Machine-learning estimates, not calculations

1. AuZn(100) [Pm-3m]/SiTe2(0001) [P-3m1]: ML-estimated r2SCAN+rVV10 work of separation per unit area 1.29 J/m2
2. B-terminated ScB2(0001) (aluminium diboride type)–Ce(001) interface: ML-estimated r2SCAN+rVV10 (remark: this method has passed no lab check, and failed one on pairs that react) interface separation energy 5.12 J/m2
3. B6P(01-12) [R-3m]/BaZnO2(0001) [P3121]: ML-estimated r2SCAN+rVV10 work of separation per unit area 1.67 J/m2
4. Co2FeSi(111) [Fm-3m]/ZrSe2(0001) [P-3m1]: ML-estimated r2SCAN+rVV10 (remark: this method failed a lab check: work of separation) work of separation per unit area 2 J/m2
5. Ti2AlN(0001) [P63/mmc]/NiSb(10-10) [P63/mmc]: ML-estimated r2SCAN+rVV10 work of separation per unit area 3.2 J/m2
6. Nb(111) [Im-3m]/Rb2Se3(110) [Cmc21]: ML-estimated r2SCAN+rVV10 (remark: this method failed a lab check: work of separation) work of separation per unit area 2.87 J/m2
7. MgF2(100) [P42/mnm]/LiO(11-20) [P63/mmc]: ML-estimated r2SCAN+rVV10 work of separation per unit area 1.21 J/m2
8. BaO(100) [Fm-3m]/CaGa2As2(10-14) [R-3m]: ML-estimated r2SCAN+rVV10 work of separation per unit area 0.93 J/m2
9. TmTl(100) [Pm-3m]/ThRh3(110) [Pm-3m]: ML-estimated r2SCAN+rVV10 work of separation per unit area 4.2 J/m2
10. BaAu2P4(001) [Fddd]/Ar(111) [Fm-3m]: ML-estimated r2SCAN+rVV10 work of separation per unit area 0.17 J/m2
11. SrF2(110) (fluorite type)–Al(001) interface: ML-estimated r2SCAN+rVV10 (remark: this method failed a lab check: a work of adhesion's change between two substrates) interface separation energy 0.42 J/m2
12. MoP(10-11) [P-6m2]/Ga(001) [Cmce]: ML-estimated r2SCAN+rVV10 work of separation per unit area 2.47 J/m2